Neural-network predictions (not calculations):

formula	symmetry	case	method	surface formation energy [J/m2]
Cu2HfS3	C2/m	(021) surface	ML-DFT-r2SCAN	0.36
Mg3Rh4Cd	R-3m	(01-18) surface	ML-DFT-r2SCAN	1.62